The (001) surface of ZrSiSb (P4/nmm) was studied in ML-r²SCAN+rVV10, where its workfunction equals 4.90 eV.
Within ML-r²SCAN, the (01-15) surface of BiSnO2 (R-3m) is found to have a workfunction of 3.90 eV.